Surrogate-model predictions

NbB2(0001) (P6/mmm)/Nd(0001) (P63/mmc) by ML-estimated r2SCAN+rVV10 → work of separation 3.6 J/m^2
Cu(100) (Fm-3m)/TlI(001) (Cmcm) by ML-estimated r2SCAN+rVV10 (remark: this method failed a lab check: work of separation) → work of separation 0.9 J/m^2
LaMg(111) (Pm-3m)/LaGa2(0001) (P6/mmm) by ML-estimated r2SCAN+rVV10 → work of separation 2.3 J/m^2
V3Si(110) (Pm-3n)/InP(110) (F-43m) by ML-estimated r2SCAN+rVV10 (remark: this method failed a lab check: work of separation) → work of separation 3.4 J/m^2
Fm-3m YH2(110) on P-62m TaN(10-11) by ML-estimated r2SCAN+rVV10 → work of separation 2.1 J/m^2
Ni2Ge(101) (Pnma)/BN(0001) (P63/mmc) by ML-estimated r2SCAN+rVV10 (remark: this method failed a lab check: work of separation) → work of separation 0.4 J/m^2
NbRh3(100) (Pm-3m)/Ni(111) (Fm-3m) by ML-estimated r2SCAN+rVV10 → work of separation 5 J/m^2
Au(110) (Fm-3m)/TaP(101) (I41md) by ML-estimated r2SCAN+rVV10 → work of separation 2.7 J/m^2
ScSb(100) (Fm-3m)/PdTe(10-10) (P63/mmc) by ML-estimated r2SCAN+rVV10 → work of separation 0.7 J/m^2
Re(0001) (P63/mmc)/B13C2(0001) (R-3m) by ML-estimated r2SCAN+rVV10 → work of separation 5.8 J/m^2
CoPt(100) (P4/mmm)/BaAg2(121) (Imma) by ML-estimated r2SCAN+rVV10 → work of separation 2.4 J/m^2
MnPt(101) (P4/mmm)/HfH2(112) (I4/mmm) by ML-estimated r2SCAN+rVV10 → work of separation 2.9 J/m^2
TiB2(10-11) (P6/mmm)/Ni3Sn4(100) (C2/m) by ML-estimated r2SCAN+rVV10 → work of separation 3.3 J/m^2
MgAg(110) (Pm-3m)/HoMg(110) (Pm-3m) by ML-estimated r2SCAN+rVV10 → work of separation 1.9 J/m^2
Co(0001) on Ti-ended Ti3SiC2(0001) (312 MAX structure) by ML-estimated r2SCAN+rVV10 (remark: this method has passed no lab check, and failed one on pairs that react) → work of separation 4.9 J/m^2
Ti3O(10-10) (P-31c)/Pb(100) (Fm-3m) by ML-estimated r2SCAN+rVV10 → work of separation 2.3 J/m^2
La(001) on NiSi(210) (MnP structure) by ML-estimated r2SCAN+rVV10 (remark: this method has passed no lab check, and failed one on pairs that react) → work of separation 3.2 J/m^2
P63/mcm Sc5Ge3(0001) on F-43m ZnSe(100) by ML-estimated r2SCAN+rVV10 (remark: this method failed a lab check: work of separation) → work of separation 2 J/m^2
MgTe2(110) (Pa-3)/Rb2O(110) (Fm-3m) by ML-estimated r2SCAN+rVV10 → work of separation 1.3 J/m^2
W5Si3(110) (I4/mcm)/Mo3Ge(110) (Pm-3n) by ML-estimated r2SCAN+rVV10 → work of separation 5.4 J/m^2
Pm-3m NbIr3(100) on Pm-3m TaIr3(100) by ML-estimated r2SCAN+rVV10 → work of separation 8 J/m^2
Ti(10-10) (P63/mmc)/MoN(10-10) (P63mc) by ML-estimated r2SCAN+rVV10 → work of separation 4.9 J/m^2
PtSi(100) (Pnma)/CuSbS2(001) (Pnma) by ML-estimated r2SCAN+rVV10 (remark: this method failed a lab check: work of separation) → work of separation 1.8 J/m^2
C2/m HgCdO2(11-1) on Ibam Ba2ZnBi2(110) by ML-estimated r2SCAN+rVV10 → work of separation 1 J/m^2
HfB2(11-20) (P6/mmm)/Bi2O2Se(101) (I4/mmm) by ML-estimated r2SCAN+rVV10 (remark: this method failed a lab check: work of separation) → work of separation 1.5 J/m^2
Fm-3m Na2S(111) on Fm-3m CdO(100) by ML-estimated r2SCAN+rVV10 → work of separation 0.5 J/m^2
RuB2(001) (Pmmn)/TaN(11-20) (P-62m) by ML-estimated r2SCAN+rVV10 → work of separation 3 J/m^2
Ir(111) coating on TaSi2(0001) by ML-estimated r2SCAN+rVV10 (remark: this method has passed no lab check, and failed one on pairs that react) → work of separation 5 J/m^2
Cs2PtCl6(110) (Fm-3m)/LaOF(101) (P4/nmm) by ML-estimated r2SCAN+rVV10 → work of separation 0.3 J/m^2
HfTe3(001) (P21/m)/Pb2O3(100) (P21/c) by ML-estimated r2SCAN+rVV10 (remark: this method failed a lab check: work of separation) → work of separation 0.4 J/m^2
P4/nmm BaHCl(001) on Fm-3m K2PtCl6(100) by ML-estimated r2SCAN+rVV10 → work of separation 0.2 J/m^2
YSi(010) (Cmcm)/VP(10-10) (P63/mmc) by ML-estimated r2SCAN+rVV10 → work of separation 2 J/m^2